amorphous Sr₀.₈Nb₀.₂O₁.₃/GaN gate stack by ML-r2SCAN with hybrid band edges (remark: a learned potential made the glass; this method failed a lab check) -> electron barrier 1.41 eV
amorphous Hf₀.₇P₀.₃O₁.₃₁N₀.₅₆/GaN gate stack by ML-r2SCAN with hybrid band edges (remark: a learned potential made the glass; this method failed a lab check) -> electron barrier 1.94 eV
amorphous Al₀.₆Nd₀.₄O₁.₀₉N₀.₂₇/InAs gate stack by ML-r2SCAN with hybrid band edges (remark: a learned potential made the glass; this method failed a lab check; 4f levels left out) -> electron barrier 3.06 eV
amorphous Sc₀.₉Hf₀.₁O₁.₅₅/InAs gate stack by ML-r2SCAN with hybrid band edges (remark: a learned potential made the glass; this method failed a lab check) -> electron barrier 3.35 eV
amorphous Si₀.₈Ga₀.₂O₁.₆₃N₀.₁₈/1L MoS₂ gate stack by ML-r2SCAN with hybrid band edges (remark: a learned potential made the glass; this method failed a lab check) -> electron barrier 2.23 eV
amorphous Ho₀.₆Ga₀.₄O₁.₅/GaN gate stack by ML-r2SCAN with hybrid band edges (remark: a learned potential made the glass; this method failed a lab check; 4f levels left out) -> electron barrier 1.05 eV
amorphous Lu0.7Nb0.3O1.8 on 4H-SiC by ML-r2SCAN with hybrid band edges (remark: a learned potential made the glass; this method failed a lab check) -> electron barrier -0.07 eV
amorphous Sn₀.₅Si₀.₅O₁.₇₁N₀.₁₉/4H-SiC gate stack by ML-r2SCAN with hybrid band edges (remark: a learned potential made the glass; this method failed a lab check) -> electron barrier -0.38 eV
amorphous Zr₀.₉La₀.₁O₁.₉₅/4H-SiC gate stack by ML-r2SCAN with hybrid band edges (remark: a learned potential made the glass; this method failed a lab check) -> electron barrier 0.30 eV
amorphous Ga₀.₇Zr₀.₃O₁.₆₅/1L MoSe₂ gate stack by ML-r2SCAN with hybrid band edges (remark: a learned potential made the glass; this method failed a lab check) -> electron barrier 0.55 eV
amorphous Lu₂Ti₂O₇/GaP gate stack by ML-r2SCAN with hybrid band edges (remark: a learned potential made the glass; this method failed a lab check) -> electron barrier 0.68 eV
amorphous La₂Si₂O₇/1L WS₂ gate stack by ML-r2SCAN with hybrid band edges (remark: a learned potential made the glass; this method failed a lab check) -> electron barrier 3.00 eV